Estimated by a model fitted to DFT

The nearest-neighbour pair of one Cu atom in an interstitial position and W occupying one Al site in corundum (Al2O3) was studied in surrogate HSE06, where its pair binding energy at total charge +3 equals -0.38 eV.

Within ML-predicted HSE06, substitutional Mg on the W sublattice next to a Cu atom at an interstitial site in bulk 2H-WS2 is found to have a neutral-state association energy of 2.07 eV.

Substitutional Sc on the In sublattice paired with an In vacancy in zinc-blende InP was studied in ML-HSE06, where its energy gain upon Sc_In(0) + v_In(-3) → Sc_In–v_In(-3) equals 0.02 eV.

A single Na atom replacing Si directly beside F at a site normally held by O in α-quartz SiO2 (P3221) was studied in ML-HSE06 (remark: shallow levels aren't counted), where its +1/0 level below the conduction band minimum equals 6.65 eV.

Within surrogate HSE06, Ba on the C sublattice and substitutional Be on the Si site on neighbouring sites in 4H-SiC (P63mc) is found to have a binding energy (positive if they attract) (Ba_C(+1) + Be_Si(-2) → Ba_C–Be_Si(-1)) of 3.15 eV.

Within ML-estimated HSE06, the W_Hf substitutional defect with the Sc-on-Zr substitution as its nearest neighbour in Hf0.5Zr0.5O2 in hafnia's polar orthorhombic form, with Hf and Zr in alternate (001) planes is found to have a defect-pair binding energy for Sc_Zr(-1) + W_Hf(-1) → Sc_Zr–W_Hf(-2) of -0.08 eV.

Within ML-estimated HSE06, a N_C substitution paired with interstitial O in cubic diamond (C) is found to have an energy gain upon N_C(-1) + O_i(0) → N_C–O_i(-1) of 4.77 eV.

W on Sc's site next to interstitial vanadium (V, which isn't a vacancy) in cubic Sc2O3 (Ia-3) was studied in ML-predicted hybrid DFT (HSE06) (remark: shallow levels aren't counted), where its (5+/4+) charge transition level above the VBM equals 1.75 eV.

Within estimated HSE06, K on Hf's site next to Ta on Hf's site in monoclinic HfO2 (remark: shallow levels aren't counted) is found to have a transition level above valence band (0/-2) of 1.59 eV.

Within surrogate HSE06, Ga occupying one O site next to interstitial Mn in monoclinic ZrO2 (P21/c) (remark: shallow levels aren't counted) is found to have a ε(0/-1) above the valence band maximum of 3.86 eV.

Within estimated HSE06, a pair made of a vanadium interstitial defect and Al at a substitutional site in diamond-cubic germanium (No. 227) (remark: shallow levels aren't counted) is found to have a (+/0) donor level above the valence band of 0.53 eV.

A complex of interstitial H and a N interstitial in beta-Ga2O3 was studied in ML-predicted HSE06, where its neutral complex dissociation energy equals 2.8 eV.

Within ML-HSE06, the Ca_Si-Sn_Si complex in beta-Si3N4 is found to have a binding energy (positive if they attract) (Ca_Si(+1) + Sn_Si(0) → Ca_Si–Sn_Si(+1)) of 0.29 eV.

Within ML-predicted HSE06, the Sc_La-N_i complex in rhombohedral LaAlO3 is found to have a binding energy (positive if they attract) (Fermi level at mid-gap) of 0.51 eV.

Within estimated r2SCAN, interstitial Sb atoms, q = +1 in WSe2 (bulk 2H) is found to have a long-range migration barrier of 1.05 eV.

The O monovacancy adjacent to one Y atom in place of a host Be atom in wurtzite BeO was studied in surrogate HSE06, where its binding energy for Y_Be(+1) + v_O(0) → Y_Be–v_O(+1) equals 2.16 eV.

Within ML-predicted HSE06, an extra, interstitial Ni atom beside P in place of one N atom in wurtzite GaN (P63mc) is found to have a neutral binding energy of 0.26 eV.

Y on Ce's site next to a vacancy of Ce in ceria (CeO2) (Fm-3m) was studied in ML-HSE06, where its fixed-charge binding energy for Y_Ce(-1) + v_Ce(-4) → Y_Ce–v_Ce(-5) equals -0.23 eV.

Within ML-predicted HSE06, a nearest-neighbor pair of a Cu_i interstitial and O at an As site in cubic BAs is found to have a complex binding energy with E_F at the conduction band's bottom of 1.45 eV.

Within ML-estimated HSE06, the Hf_Si-V_O pair in orthorhombic Si2N2O is found to have a charge-conserving binding energy for Hf_Si(0) + v_O(+2) → Hf_Si–v_O(+2) of 1.37 eV.

F on S's site next to Se on S's site in bulk 2H-MoS2 was studied in surrogate HSE06, where its energy released by the reaction F_S(-1) + Se_S(0) → F_S–Se_S(-1) equals 0.11 eV.

Within surrogate HSE06, the nearest-neighbour configuration of N at an interstitial site and substitutional Sr on the In site in bixbyite In2O3 is found to have a neutral complex dissociation energy of 2.19 eV.

Within ML-HSE06, a Re_Sn substitution paired with substitutional Y on the Sn sublattice in litharge-type SnO (remark: shallow levels aren't counted) is found to have a +2/+1 thermodynamic level (from VBM) of 0.61 eV.

The As vacancy beside Mg substituting for Al in zinc-blende AlAs (F-43m) was studied in surrogate HSE06 (remark: shallow levels aren't counted), where its energy of the 0/-1 transition below the conduction band bottom equals 0.48 eV.